Estimates, from a fitted model

ML-estimated shear wave velocity [m/s]
BaAgN 2000
K2LiPS4 2100
Co2(FeSi)3 (P-1) 4000
TiIrGe 2700
CrAsAu3 1400
Er0.9Ti0.1 1800
TaRh2 2500
Yb2CoAs2 2200
Zr0.44Ti0.56 2600
Lu0.08Gd0.92CoO2.968 3300
RbNi2As2 1900
Na4ZnP2 2600
SrY2Al4TeO13 4300
Sc0.9Mn0.1Al3 (Pm-3m) 4500
LuCoIn 2200
TaOsW 2600
PF3 1300